Learned estimates of DFT results for real and hypothetical materials.

* Pt₆TlCs₈IO₁₂ (R3), temperature: 300: ML-r2SCAN lattice contribution to the thermal conductivity at 300 K (directional average, single isotope per element, r2SCAN + BTE) 0.59 W m-1 K-1
* BeSeO₄ (I4̄), temperature: 300: ML-r2SCAN lattice contribution to the thermal conductivity at 300 K (directional average, single isotope per element, r2SCAN + BTE) 16.5 W m-1 K-1